# Properties predicted by machine learning for possibly hypothetical materials (not simulated directly)

In0.5Al0.5As/In0.375Al0.625As0.5625P0.4375 on GaSb(001) by ML-HSE06 + SOC (remark: this method failed a lab check) -> valence band offset (In0.5Al0.5As relative to In0.375Al0.625As0.5625P0.4375) 0.06 eV
junction between In0.1875Al0.8125As0.6875Sb0.3125 and InxGa1−xAs (x = 0.6875) (substrate: Zn0.75Mg0.25Te(110)) by ML-HSE06 + SOC (remark: this method failed a lab check) -> valence band offset (In0.1875Al0.8125As0.6875Sb0.3125 relative to In0.6875Ga0.3125As) -0.04 eV
junction between indium arsenide and In0.25Al0.75As0.3125Sb0.6875 (substrate: InAs(001)) by ML-HSE06 + SOC (remark: this method failed a lab check) -> valence band offset (InAs relative to In0.25Al0.75As0.3125Sb0.6875) -0.18 eV
junction between AlP1−xSbx (x = 0.4375) and Zn0.5Mg0.5Se0.5Te0.5 (substrate: In0.5625Ga0.4375P(001)) by ML-HSE06 + SOC (remark: this method failed a lab check) -> valence band offset (AlP0.5625Sb0.4375 relative to Zn0.5Mg0.5Se0.5Te0.5) 0.55 eV
InAs0.4375P0.5625/In0.5625Al0.4375As on InP(110) by ML-HSE06 + SOC (remark: this method failed a lab check) -> valence band offset (InAs0.4375P0.5625 relative to In0.5625Al0.4375As) 0.07 eV
junction between Al0.1875Ga0.8125As0.6875P0.3125 and aluminum antimonide (substrate: In0.3125Al0.6875As(001)) by ML-HSE06 + SOC (remark: this method failed a lab check) -> valence band offset (Al0.1875Ga0.8125As0.6875P0.3125 relative to AlSb) -0.59 eV
junction between aluminum arsenide and AlxGa1−xSb (x = 0.1875) (substrate: AlP(001)) by ML-HSE06 + SOC (remark: this method failed a lab check) -> valence band offset (AlAs relative to Al0.1875Ga0.8125Sb) -1.70 eV
junction between AlxGa1−xAs (x = 0.625) and AlxGa1−xAs (x = 0.1875) (substrate: GaAs0.75P0.25(001)) by ML-HSE06 + SOC (remark: this method failed a lab check) -> valence band offset (Al0.625Ga0.375As relative to Al0.1875Ga0.8125As) -0.25 eV
junction between InxAl1−xAs (x = 0.0625) and aluminum arsenide (substrate: GaAs(001)) by ML-HSE06 + SOC (remark: this method failed a lab check) -> valence band offset (In0.0625Al0.9375As relative to AlAs) 0.08 eV
junction between magnesium sulfide and GaAs1−xPx (x = 0.3125) (substrate: Ge(110)) by ML-HSE06 + SOC (remark: this method failed a lab check) -> valence band offset (MgS relative to GaAs0.6875P0.3125) -2.40 eV
Si0.78125Ge0.125Sn0.09375/Ge on GaAs(001) by ML-HSE06 + SOC (remark: this method failed a lab check) -> valence band offset (Si0.78125Ge0.125Sn0.09375 relative to Ge) -0.42 eV
In0.25Ga0.75As0.1875Sb0.8125/In0.4375Al0.125Ga0.4375As0.5P0.5 on InAs(001) by ML-HSE06 + SOC (remark: this method failed a lab check) -> valence band offset (In0.25Ga0.75As0.1875Sb0.8125 relative to In0.4375Al0.125Ga0.4375As0.5P0.5) 0.54 eV
junction between Si1−xGex (x = 0.625) and germanium (substrate: ZnSe0.9375Te0.0625(110)) by ML-HSE06 + SOC (remark: this method failed a lab check) -> valence band offset (Si0.375Ge0.625 relative to Ge) -0.24 eV
junction between ZnxCd1−xTe (x = 0.75) and In0.6875Al0.25Ga0.0625As (substrate: InAs(001)) by ML-HSE06 + SOC (remark: this method failed a lab check) -> valence band offset (Zn0.75Cd0.25Te relative to In0.6875Al0.25Ga0.0625As) 0.02 eV
junction between In0.1875Al0.75Ga0.0625As and AlxGa1−xSb (x = 0.5) (substrate: GaAs0.9375Sb0.0625(001)) by ML-HSE06 + SOC (remark: this method failed a lab check) -> valence band offset (In0.1875Al0.75Ga0.0625As relative to Al0.5Ga0.5Sb) -1.29 eV
GaAs/Cd0.5Mg0.5S on In0.625Al0.375Sb(001) by ML-HSE06 + SOC (remark: this method failed a lab check) -> valence band offset (GaAs relative to Cd0.5Mg0.5S) 1.69 eV
In0.1875Al0.8125N/In0.1875Ga0.8125N on Al0.875Ga0.125N(0001) by ML-HSE06 + SOC (remark: this method failed a lab check) -> valence band offset (In0.1875Al0.8125N relative to In0.1875Ga0.8125N) -0.57 eV
junction between AlxGa1−xAs (x = 0.6875) and InxAl1−xAs (x = 0.5625) (substrate: GaSb(001)) by ML-HSE06 + SOC (remark: this method failed a lab check) -> valence band offset (Al0.6875Ga0.3125As relative to In0.5625Al0.4375As) 0.09 eV
junction between Si1−xGex (x = 0.71875) and Si1−xGex (x = 0.28125) (substrate: Si(001)) by ML-HSE06 + SOC (remark: this method failed a lab check) -> valence band offset (Si0.28125Ge0.71875 relative to Si0.71875Ge0.28125) 0.46 eV
junction between AlAs1−xPx (x = 0.4375) and Al0.8125Ga0.1875As0.75Sb0.25 (substrate: GaAs(001)) by ML-HSE06 + SOC (remark: this method failed a lab check) -> valence band offset (AlAs0.5625P0.4375 relative to Al0.8125Ga0.1875As0.75Sb0.25) -0.77 eV
junction between HgxMg1−xSe (x = 0.3125) and indium phosphide (substrate: In0.9375Al0.0625As(001)) by ML-HSE06 + SOC (remark: this method failed a lab check) -> valence band offset (Hg0.3125Mg0.6875Se relative to InP) -0.66 eV
junction between Zn0.4375Cd0.125Mg0.4375S0.125Se0.8125Te0.0625 and In0.375Al0.1875Ga0.4375As (substrate: Zn0.375Cd0.625Se(001)) by ML-HSE06 + SOC (remark: this method failed a lab check) -> valence band offset (Zn0.4375Cd0.125Mg0.4375S0.125Se0.8125Te0.0625 relative to In0.375Al0.1875Ga0.4375As) -1.05 eV
ZnSe/AlAs0.5P0.5 on GaAs(001) by ML-HSE06 + SOC (remark: this method failed a lab check) -> valence band offset (ZnSe relative to AlAs0.5P0.5) -0.27 eV
junction between In0.0625Al0.25Ga0.6875N and AlxGa1−xN (x = 0.5) (substrate: Al0.75Ga0.25N(10−10)) by ML-HSE06 + SOC (remark: this method failed a lab check) -> valence band offset (In0.0625Al0.25Ga0.6875N relative to Al0.5Ga0.5N) 0.35 eV